Surrogate-model predictions

Task: estimate the ML-r²SCAN+rVV10 result for Immm Rb2PtS2(011) deposited on C2/m BiSe2(10-1).
Answer: W_sep 0.58 J/m²